Calculated results with some random noise added

Formula, Case, Theory, Double acceptor level (−1/−2) above Ev [eV]
cubic BAs, defect pair of a Be-on-B substitution and a C-on-As substitution (Be_B–C_As), approximate DFT-HSE06, 0.43